Estimates, from a fitted model

# ML-estimated fundamental gap [eV]; ML-estimated Debye temperature θ_D [K]; ML-estimated thermal conductivity λ [W/(m K)]; ML-estimated melting point [K]; ML-estimated formation enthalpy [eV atom⁻¹]
Mg$_{0.98}$Zn$_{0.02}$As$_2$: 1.5 270 3.36 1000 -0.42
RuIn2.97Zn0.03: 0.24 270 2.81 1200 -0.19
InLaZn$_2$Te$_5$ (space group Cmc2$_1$, No. 36): 1.2 190 0.78 1200 -0.8
NaNiP$_2$Se$_6$: 1.3 180 2.22 920 -0.41
SnAl$_2$La$_6$S$_{14}$ (space group P3, No. 143): 2.6 280 1.06 1600 -2.0
AgPPbS$_3$: 2.2 180 0.472 970 -0.37
LaP$_{0.81}$Sb$_{0.19}$: 0.35 280 2.23 2200 -1.7
MgSi$_2$HgP$_4$: 2.1 360 6.4 1300 -0.35
Sr8.007Ge1.7366Si0.3065Bi7.949Se24: 0.77 190 0.439 1200 -1.1
AgSn$_{0.02}$Sb$_{0.98}$SCl$_2$: 2.2 170 0.399 630 -0.62
RbLu7Se11: 1.8 200 1.67 1900 -2.0
NiCu$_2$Pr$_3$Rb$_5$Se$_{10}$: 1.1 180 0.67 1200 -1.4
GaAs0.68Sb0.32 (space group F-43m): 0.9 310 12.7 1200 -0.34
EuVS4: 1.1 240 1.99 1300 -1.4
ZnV$_4$Li$_2$O$_{12}$: 2.6 410 2.08 1000 -2.3
KNb$_{0.8}$Sb$_{0.2}$F$_6$: 5.6 200 1.11 600 -3.1
RbSbI₂Br₆: 1.7 110 0.478 480 -0.74
Zn$_{0.92}$Mg$_{0.08}$O: 3.4 430 15.3 2000 -1.9
LaAgSe$_2$: 1.7 210 0.92 1500 -1.5
Mg0.05Ga2Co0.95O4: 3.4 560 6.5 2000 -2.0
Rb$_2$ZnSi$_2$Se$_6$: 2.9 170 0.74 980 -1.0
Cu$_{0.1}$Ag$_{0.9}$SbP$_2$S$_6$: 1.8 220 1.02 780 -0.28
EuCdGe₀.₈Si₀.₂Se₄: 2.2 190 0.95 1200 -1.1
SrCeRbSe3: 2.4 190 1.28 1600 -2.1
Na$_3$Cr$_4$Si$_6$Bi$_3$O$_{24}$: 2.7 540 2.36 1600 -2.5
Al$_{0.8}$Zn$_2$AgB$_{0.2}$Te$_4$: 2.0 210 1.41 1200 -0.44
Cr(BiS2)2: 0.62 220 0.85 1200 -0.50
KSmSe2: 3.0 230 2.55 1700 -2.0
Bi$_{2.397}$Mn$_{0.5645}$Zn$_{0.0235}$O$_4$: 2.2 240 1.29 1200 -1.4
Bi$_{0.95}$Sb$_{0.05}$I$_3$: 1.8 110 0.429 660 -0.38
FH4Al(SO4)2 (space group P321): 7.9 450 1.81 600 -1.7
Sb$_{1.7}$O$_{0.3}$Se$_3$: 1.2 170 0.79 760 -0.27